Approximate values from a learned model (not simulated directly)

ML-r²SCAN run on CsHoHgPdS4 (P63/mmc), 300 K finished: lattice thermal conductivity κl in the absence of isotopic disorder = 1.64 W/m-K
ML-r²SCAN run on Pd3Sn2Sb (Pnma), (201) surface finished: work function φ = 4.52 eV
ML-r²SCAN run on AsBa7O12 (Im-3), (100) surface, from the bulk band edges finished: IP = 3.23 eV
ML-r²SCAN run on AgGaTeSe (Cc) finished: G = 17.8 GPa
ML-HSE06 with spin–orbit coupling run on junction between In0.1875Ga0.8125As and Ge, strained to Si0.25Ge0.75 (110) (remark: this method failed a lab check) finished: valence band offset ΔEv (positive if lower in Ge) = -0.46 eV
ML-r²SCAN run on LuPd3O4 (Pm-3n) finished: plasma energy ħω_p = 2.57 eV
ML-HSE run on amorphous C79Al17Y4 oxide (remark: a learned potential made the glass) finished: estimated bandgap energy with band tails included = 5.71 eV
ML-r2SCAN+rVV10 run on Ag3NbSe2O2 (Cmm2), (110) facet, from the bulk band edges finished: IP = 5.04 eV
ML-r2SCAN+rVV10 run on Pt3IrTe8 (C2/m) finished: plasma energy ħω_p = 3.65 eV
an ML model of a learned potential run on amorphous Ge21Sb6Te73 finished: dens. = 5.49 g/cc
ML-r²SCAN run on BaCu2SnS4 (P3121) finished: optical dielectric constant = 7.88
ML-r²SCAN run on LiAlSi2C3 (P63/mmc) finished: electronic contribution to the dielectric constant from r2SCAN = 6.93
ML-r2SCAN+rVV10 run on Hf4PtCo (P4/mmm), neutral Co vacancy defect, under cobalt-rich conditions finished: E_form = 1.73 eV
ML-r²SCAN run on Hf2Re3Os (P63/mmc), (11-22) facet finished: surface formation energy = 3.06 J/m²
ML-r²SCAN run on Ca2WO5 (Pnma) finished: optical dielectric constant = 4.21
an ML model of a dielectric-dependent hybrid with spin–orbit coupling run on junction between CaHf0.25Ti0.75O3 and NaSbO3, strained to Na0.5Ag0.5SbO3 (001) (remark: this method failed a lab check) finished: conduction band offset ΔEc (positive if lower in CaHf0.25Ti0.75O3) = -1.39 eV
ML-HSE06 with spin–orbit coupling run on junction between Al0.375Ga0.625Sb and Al0.5Ga0.5As0.125Sb0.875, strained to InP (001) (remark: this method failed a lab check) finished: valence band offset ΔEv (positive if lower in Al0.5Ga0.5As0.125Sb0.875) = 0.16 eV
ML-r²SCAN run on Na on β-Ga2O3(100) finished: interface energy per unit area = -2.30 J/m²
ML-r2SCAN+rVV10 with HSE06 band edges run on cubic Bi2Ir2O7(100) contact to tetragonal CaHCl(001) (remark: this method failed a lab check) finished: Schottky barrier height for electrons = 2.35 eV
ML-r²SCAN run on Hf3CN (R3m), (11-20) facet finished: work function φ = 3.40 eV
ML-r2SCAN+rVV10 run on N-ended Ta2N(11−21)/Al3Sc(111) interface (remark: this method failed a lab check) finished: interface separation energy = 2.47 J/m²
ML-r2SCAN with HSE06 band edges run on Sr3Zn3W2O12 (Ia-3d), Sr on the Zn site (remark: further charges may be stable) finished: (+/0) donor level above the valence band = 0.96 eV
ML-r²SCAN run on MgRhIn (P-62m), Rh and Mg on each other's sites, charge: 0 finished: formation energy of a close antisite pair = 1.52 eV
ML-r²SCAN run on BSO4Cl (R3) finished: static relative permittivity = 4.04